Estimates, from a fitted model

# ML-estimated static relative permittivity; ML-estimated energy gap [eV]; ML-estimated bulk modulus [GPa]; ML-estimated thermal conductivity [W m⁻¹ K⁻¹]; ML-estimated Debye characteristic temperature [kelvin]
Ba2TbNbCe0.0135Nd0.0045O6.04 is 41.2 3.7 140 2.44 422
Na2HS2NO6 is 5.9 6.0 30 1.37 355
RbDyW2O8 is 12.4 4.2 110 2.58 305
MgRb6O4 is 10.0 2.7 33 1.09 206
cubic SrHf0.3Ti0.7O3 (Pm-3m) is 158 3.3 160 5.9 499
Ca4NiV4S15 is 12.4 1.2 44 1.59 297
Zr12Ce2Sr9O36 is 29.9 4.4 150 2.67 536
Cu3Ca3SrGe5O13 is 10.3 2.9 80 2.05 406